Estimates for ideal, clean interfaces

When Pm$\bar{3}$m TiRu(110) on I4/mmm ZrAl$_{3}$(101) is calculated with surrogate r2SCAN+rVV10, the ideal work of separation (W$_{sep}$) is 3.78 J/m^2. We ran surrogate r2SCAN+rVV10 on Ce(111) on KMgF3(110) (cubic perovskite structure) (remark: this method failed a lab check: a work of adhesion's change between two substrates) and found that its separation work is 0.83 J/m^2.